formula, symmetry, system, theory, remark, result
MnMo3Te6, P6322, (0001) surface, ML-r²SCAN+rVV10, -, work function 4.11 eV
amorphous Hf67Zr24Mg9 oxide, -, -, ML-r²SCAN with HSE06's shift, a learned potential made the glass; this method failed a lab check, predicted Eg (Tauc) 5.34 eV
Au2Ga3Al, C2221, -, ML-r²SCAN, -, predicted E_gap 0.00 eV
TaTi4Nb3Cr4O24, C2, -, ML-r²SCAN, -, effective mass of a hole (m*h) 11.7 m0
La2SnO5, P-3m1, -, ML-HSE, -, predicted E_gap 4.24 eV
SnZn4O5, I-4m2, Zn self-interstitial, ML-r²SCAN with HSE06 band edges, further charges may be stable, (1+/0) donor level above the valence band 1.33 eV
LaHS(11-21) surface, P-6m2, -, ML-r²SCAN, -, VBM depth below vacuum 4.86 eV
ZnGeP2, I-42d, (110) surface, ML-r²SCAN, -, VBM depth below vacuum 5.54 eV
non-crystalline 85TeO2-15SiO2 (mol%), -, -, ML-r²SCAN with HSE06's shift, a learned potential made the glass; this method failed a lab check, predicted Eg (Tauc) 3.63 eV
Ta with Ru in solid solution (600 K), -, -, ML-r²SCAN, -, segregation free energy at grain boundaries (ΔF_seg) -0.44 eV
Tl2Zn4Cd2SnSe9, R3, -, ML-r²SCAN and r²SCAN+rVV10, -, total (electronic + ionic) dielectric constant 16.9
Pb(PO3)2, P21/c, -, ML-r²SCAN, -, r2SCAN electronic dielectric constant 3.06
Ag2ScSbO5, I4/mmm, -, ML-r²SCAN, -, compression modulus 134 GPa
non-crystalline Si19As5S76, -, -, an ML model of a learned potential, -, mass density ρm 1.87 g/cm3
Ga (010)–fluorite-structured CeO2 (110) interface, -, -, ML-r²SCAN+rVV10, this method failed a lab check, work of separation 1.46 J/m²
Rh with In in solid solution (600 K), -, -, ML-r²SCAN, -, segregation free energy at grain boundaries (ΔF_seg) -0.53 eV